Properties predicted by machine learning for real and hypothetical materials.

According to ML-r2SCAN+rVV10 with HSE06 band edges, PtTe(0001)/ScAl3N4(010) [wurtzite (11-20)] (remark: this method failed a lab check) has an n-type Schottky barrier height of 3.4 eV. At the ML-r2SCAN+U+rVV10 and PBEsol+U level, LaAgPoS (R-3m) shows an optical dielectric constant of 10. According to ML-DFT-r2SCAN, TiTaCrRh (P4mm) has an electron-phonon resistivity at 300 K of 16 micro-ohm cm. At the ML-DFT-r2SCAN level, Ti5Sn2As2 (Cmce) shows an E_f of -0.7 eV atom⁻¹. At the ML-r2SCAN with HSE06 band edges level, La(Hg) in Hg2Se4Si (No. 62) (remark: further charges may be stable) shows a (0/+) charge transition level above the VBM of 1.5 eV. According to ML-DFT-r2SCAN, BBaLiS3 (No. 14) has a static dielectric constant κ of 11. At the ML-DFT-r2SCAN level, amorphous Si71Al21Ba8 oxynitride with 19% N (remark: a learned potential made the glass) shows a total dielectric constant (electronic + ionic) of 6.5. According to ML-DFT-r2SCAN, the GeMnTi6(100) surface (No. 210) has a specific surface energy of 1.9 J m⁻². According to ML-DFT-HSE06, Va(F) in CsF7Rb2Si (No. 127) (remark: further charges may be stable) has a (0/+) charge transition level above the VBM of 6.0 eV. According to ML-r2SCAN with HSE06 band edges, CuGa2 on c-BN(001) (remark: this method failed a lab check) has an n-type Schottky barrier height of 3.1 eV. According to ML-r2SCAN+rVV10, the AsGa2GeNa(102) surface (No. 14) has a specific surface energy of 0.7 J m⁻². At the ML-r2SCAN+U level, Ba3MnO9Ta2 (No. 164) shows an E_f of -3.3 eV atom⁻¹. At the ML-DFT-r2SCAN level, glassy Zr-Bi-O (cation ratio Zr:Bi = 88:12) (remark: a learned potential made the glass) shows a total dielectric constant (electronic + ionic) of 25. At the ML-r2SCAN+rVV10 with HSE06 band edges level, Na(110) on a wurtzite-type ZnO(11−20) substrate shows an n-type Schottky barrier height of -0.4 eV. At the ML-DFT-r2SCAN level, Sr2Al2SiO7 (P42nm) shows an optical dielectric constant of 2.8. At the ML-DFT-HSE06 level, CoLi3O18RhSiTc3 (No. 1) shows a predicted band-gap energy of 1.9 eV. According to ML-TASK, C9H24Al2N2 (P2/c) has a predicted band-gap energy of 6.3 eV. At the ML-r2SCAN+rVV10 level, the Pd(111)/NaCl(110) interface (remark: this method failed a lab check) shows an ideal work of separation (W_sep) of 0.7 J m⁻². At the ML-DFT-r2SCAN level, Ba4FeTa3O12 (Im-3m) shows an E_f of -3.1 eV atom⁻¹. According to ML-r2SCAN+rVV10 with HSE06 band edges, the NbN(100)–SnO monolayer interface (remark: this method failed a lab check) has an n-type Schottky barrier height of 1.4 eV. According to ML-DFT-r2SCAN, TlCa2AsO6 (I-4) has an average electron effective mass of 0.4 m_e. At the ML-RPBE level, the (010) surface of NaSrTa2O6 (Immm) shows a carbon adsorption energy calculated with the RPBE functional of 3.3 eV. At the ML-r2SCAN+rVV10 level, the (110) surface of PaAsO5 (C2/c) shows a valence band maximum below the vacuum level of 8.3 eV. According to ML-r2SCAN+rVV10 with HSE06 band edges, the TaS2–ZrS2 monolayer interface (remark: this method failed a lab check) has an n-type Schottky barrier height of 1.0 eV.